ML-r2SCAN predicts that NaGd(CO₃)F₂ (013) (Fddd) has a VBM depth below vacuum of 6.42 eV. ML-r2SCAN+rVV10 gives Rb₃BAsP (100) (Cc) a VBM depth below vacuum of 2.44 eV. ML-r2SCAN+U gives Sc₂V₃GaMoO₁₄ (022̄1) (R3) a VBM depth below vacuum of 5.97 eV. ML-r2SCAN predicts that NaMg₄YIr₂O₁₂ (011̄2) (R3̄m) has a VBM depth below vacuum of 5.30 eV. ML-r2SCAN+rVV10 predicts that the (-212) surface of Ca5Al6Ga4Te5As10 (P-1) has a VBM depth below vacuum of 4.86 eV. ML-r2SCAN predicts that Ba₃SrCa₄Si₄ (102̄) (Pm) has a VBM depth below vacuum of 2.28 eV. ML-r2SCAN+rVV10 predicts that the (110) surface of ZrSn2Se4 (Pbam) has a VBM depth below vacuum of 4.93 eV. ML-r2SCAN predicts that Sc₂TlAuO₆ (110) (P1̄) has a VBM depth below vacuum of 6.54 eV. ML-r2SCAN+rVV10 gives SrYCuTeS₂ (100) (Cmcm) a VBM depth below vacuum of 4.35 eV. ML-r2SCAN gives the (130) surface of AlSnTaO6 (Pbcn) a VBM depth below vacuum of 7.28 eV. ML-r2SCAN predicts that BaSr₇Ta₄O₁₈ (011) (Fmm2) has a VBM depth below vacuum of 4.77 eV. ML-r2SCAN predicts that Ca₄Au₂O₉ (0001) (P3̄c1) has a VBM depth below vacuum of 3.81 eV. ML-r2SCAN+rVV10 predicts that K₃Bi₂InS₆ (101̄) (C2/m) has a VBM depth below vacuum of 4.87 eV. ML-r2SCAN predicts that Ba₂InBiTe₂Au₂ (010) (Cc) has a VBM depth below vacuum of 4.17 eV. ML-r2SCAN gives the (012) surface of CaTi2O6 (P21212) a VBM depth below vacuum of 6.40 eV. ML-r2SCAN gives the (001) surface of ZnMg2Nb2O8 (C2/c) a VBM depth below vacuum of 7.17 eV. ML-r2SCAN gives the (0001) surface of GeN (P3m1) a VBM depth below vacuum of 5.97 eV. ML-r2SCAN predicts that CeThO₄ (111) (Fd3̄m) has a VBM depth below vacuum of 6.20 eV. ML-r2SCAN predicts that manganese metagermanate (0001) (R3̄) has a VBM depth below vacuum of 4.06 eV. ML-r2SCAN predicts that Ti₉Ag₂Ge₂O₂₃ (111) (Pbca) has a VBM depth below vacuum of 6.46 eV. ML-r2SCAN gives Na₂As₂Se₃O₃ (201) (P1) a VBM depth below vacuum of 5.78 eV. ML-r2SCAN gives NaBS₄O₁₄ (101) (P2₁/c) a VBM depth below vacuum of 8.89 eV. ML-r2SCAN+U gives the (011) surface of La2Cu2O5 (Cccm) a VBM depth below vacuum of 4.90 eV. ML-r2SCAN gives Sr₆Co₂O₈(NH₂)F (100) (C2) a VBM depth below vacuum of 2.79 eV.